Calculated results with some random noise added

approximate HSE06 predicts that In migration by the interstitial mechanism in AlAs in F-43m (zinc-blende, charge +3) has an E_mig for 3D diffusion of 1.87 eV. approximate r2SCAN predicts that interstitial phosphorus (Pᵢ) diffusion in 3C-CSi in F4̄3m (charge state +1, unpaired electrons: 2) (remark: If the spin changes on the way, to 0 unpaired electrons, the barrier in HSE06 could be as low as 2.20 eV) has an E_mig for 3D diffusion of 2.05 eV. approximate r2SCAN predicts that Mg migration by the interstitial mechanism in WS2 in P63/mmc (bulk 2H, charge +2) has a (0 0 1) in-plane migration barrier of 0.95 eV. approximate HSE06 predicts that interstitial gold (Auᵢ) diffusion in cuprite Cu₂O in Pn3̄m (charge state -1) (remark: The lowest form's or the saddle's largest moves, in the smaller cell and then in HSE06, add up to over 0.8 Å, so HSE06's value is less sure) has an E_mig for 3D diffusion of 0.77 eV. approximate r2SCAN gives interstitial zirconium (Zrᵢ) diffusion in polar orthorhombic HfO₂ in Pca2₁ (charge state +2, unpaired electrons: 2) (remark: The search reached its limit of time before it had tried every likely hop, so a lower path is likelier than usual; r2SCAN's barrier changed by +0.51 eV from the smaller supercell to the larger, so it may not be converged in the cell's size; If the spin changes on the way, to 0 unpaired electrons, the barrier in r2SCAN could be as low as 2.00 eV; If the spin changes on the way, to 0 unpaired electrons, the barrier in HSE06 could be as low as 2.05 eV) a (0 1 0) in-plane migration barrier of 2.91 eV. approximate r2SCAN gives vacancy-assisted diffusion of substitutional fluorine on nitrogen sites in orthorhombic N₂OSi₂ in Cmc2₁ (charge state +3) (remark: r2SCAN's barrier changed by -0.31 eV from the smaller supercell to the larger, so it may not be converged in the cell's size; The guest and the vacancy have formal charges of one sign, so they may repel, and be kept together only by the definition; At the highest saddle the closed shell isn't the lowest electronic state) a migration energy along [0 1 0] of 4.79 eV. approximate r2SCAN gives interstitial antimony (Sbᵢ) diffusion in diamond-cubic Si in Fd3̄m (charge state +1) (remark: In r2SCAN a form with the displaced host atom further from the guest, or the host further rearranged, lies up to 0.3 eV below the lowest compact form) an E_mig for 3D diffusion of 0.95 eV. approximate r2SCAN gives interstitial chromium (Crᵢ) diffusion in diamond-cubic Ge in Fd3̄m (charge state +1, unpaired electrons: 5) an E_mig for 3D diffusion of 0.42 eV.